formula  space group  case  method  remark  defect formation energy at mid-gap [eV]
trigonal AgInP4S6  P3, No. 143  silver monovacancy, growth conditions giving the lowest defect formation energy  ML-r2SCAN+rVV10 with HSE06 band edges  further charges may be stable  -0.07